{"compound": "Rb3TaTe4", "space_group": "Pnma", "system": "neutral Ta vacancy, Ta-rich", "method": "ML-r2SCAN", "energy of formation [eV]": 3.63}
{"compound": "Fe20O32Ti", "space_group": "R32, No. 155", "system": "neutral O-site vacancy, at the O-rich extreme", "method": "ML-r2SCAN+U", "energy of formation [eV]": 3.46}
{"compound": "Br2Cl2OTaTl", "space_group": "C2, No. 5", "system": "neutral Br-site vacancy, at the Br-rich extreme", "method": "ML-r2SCAN+rVV10", "energy of formation [eV]": 2.71}
{"compound": "CdCu2GeSe2Te2", "space_group": "C2, No. 5", "system": "neutral Cu-site vacancy, at the Cu-rich extreme", "method": "ML-r2SCAN", "energy of formation [eV]": 0.15}
{"compound": "Al3Co4Si", "space_group": "P4/mmm, No. 123", "system": "neutral Si-site vacancy, at the Si-rich extreme", "method": "ML-r2SCAN", "energy of formation [eV]": 2.26}
{"compound": "Ge4N12P6S", "space_group": "Cm, No. 8", "system": "neutral Ge-site vacancy, at the Ge-rich extreme", "method": "ML-r2SCAN", "energy of formation [eV]": 1.72}
{"compound": "Mo12O20V", "space_group": "I23, No. 197", "system": "neutral O-site vacancy, at the O-rich extreme", "method": "ML-r2SCAN+U", "energy of formation [eV]": 4.88}
{"compound": "C24Hf20N8Sc3Y", "space_group": "I-4, No. 82", "system": "neutral N-site vacancy, at the N-rich extreme", "method": "ML-r2SCAN", "energy of formation [eV]": 2.72}
{"compound": "Ba2Na2O3", "space_group": "P6_3/mmc, No. 194", "system": "neutral O-site vacancy, at the O-rich extreme", "method": "ML-r2SCAN", "energy of formation [eV]": 5.70}
{"compound": "V7Re", "space_group": "Im-3m", "system": "neutral Re vacancy, Re-rich", "method": "ML-r2SCAN", "energy of formation [eV]": 3.89}
{"compound": "Fe6GaIr6Ni16U", "space_group": "P3m1, No. 156", "system": "neutral U-site vacancy, at the U-rich extreme", "method": "ML-r2SCAN", "energy of formation [eV]": 3.13}
{"compound": "Ca6S9Y2", "space_group": "C2/c, No. 15", "system": "neutral S-site vacancy, at the S-rich extreme", "method": "ML-r2SCAN+rVV10", "energy of formation [eV]": 5.24}
{"compound": "Hf2LuMgNO5", "space_group": "P2_1, No. 4", "system": "neutral Lu-site vacancy, at the Lu-rich extreme", "method": "ML-r2SCAN", "energy of formation [eV]": 11.41}
{"compound": "Ca4As6ON12", "space_group": "P-1", "system": "neutral Ca vacancy, Ca-rich", "method": "ML-r2SCAN", "energy of formation [eV]": 7.73}
{"compound": "MnAl3Sb4", "space_group": "P63mc", "system": "neutral Sb vacancy, Sb-rich", "method": "ML-r2SCAN", "energy of formation [eV]": 2.30}
{"compound": "Gd6Al2SiS14", "space_group": "P3", "system": "neutral S vacancy, S-rich", "method": "ML-r2SCAN", "energy of formation [eV]": 3.07}
{"compound": "Pt7Si3", "space_group": "P6_3mc, No. 186", "system": "neutral Pt-site vacancy, at the Pt-rich extreme", "method": "ML-r2SCAN", "energy of formation [eV]": 0.55}
{"compound": "Ga6H2Ru5Y3", "space_group": "P3m1, No. 156", "system": "neutral Y-site vacancy, at the Y-rich extreme", "method": "ML-r2SCAN", "energy of formation [eV]": 3.94}
{"compound": "EuLuMg2", "space_group": "Pnma, No. 62", "system": "neutral Lu-site vacancy, at the Lu-rich extreme", "method": "ML-r2SCAN", "energy of formation [eV]": 1.60}
{"compound": "Mn3S2Sc9", "space_group": "P-3m1, No. 164", "system": "neutral S-site vacancy, at the S-rich extreme", "method": "ML-r2SCAN", "energy of formation [eV]": 4.66}
{"compound": "PdRh2Si2", "space_group": "P2_1/c, No. 14", "system": "neutral Pd-site vacancy, at the Pd-rich extreme", "method": "ML-r2SCAN", "energy of formation [eV]": 1.76}
{"compound": "La2PbHfO6", "space_group": "P21/c", "system": "neutral O vacancy, O-rich", "method": "ML-r2SCAN+U", "energy of formation [eV]": 5.81}
{"compound": "B5Th2", "space_group": "P2_1/c, No. 14", "system": "neutral Th-site vacancy, at the Th-rich extreme", "method": "ML-r2SCAN", "energy of formation [eV]": 3.86}
{"compound": "B2MnO6Th", "space_group": "R-3, No. 148", "system": "neutral O-site vacancy, at the O-rich extreme", "method": "ML-r2SCAN+U", "energy of formation [eV]": 6.74}